Output of a DFT surrogate for real and hypothetical materials (not simulated directly)

Calculations on a neutral O vacancy in Tl3Sb4O14 (C2) (O-rich) with ML-r²SCAN yield a ΔEf of 0.78 eV.
Calculations on the Pt host with Ba solute at T = 450 K with ML-r²SCAN yield a grain-boundary segregation free energy ΔG_seg of -2.00 eV.
With ML-r2SCAN+rVV10, we obtain for a two-layer CrP2S7 slab (remark: this method failed a lab check) a separation energy per unit area of 0.222 J m⁻².
Calculations on a RuPdAl2(102) slab (P4/mmm) with ML-r²SCAN yield a vacuum work function of 4.84 eV.
Calculations on the SrCuAs(10-12)/WSe2(0001) heterojunction with ML-r2SCAN+rVV10 with HSE06 band edges yield a valence band offset (SrCuAs relative to WSe2) of 1.26 eV.
With ML-r²SCAN, we obtain for a V4SiTe4S4(100) slab (F-43m) an IP of 5.07 eV.
Calculations on Mn8Ge3O16 (C2/m) with ML-r2SCAN+U and HSE06 yield an electronic part of the relative permittivity (εel) of 4.31.
With an ML model of the study of adsorption in HSE06+D4 (starting from r2SCAN's structures), we obtain for the (001) surface of Sc2MnGaC (P4/mmm) an O adsorption energy (HSE06+D4) of -2.55 eV.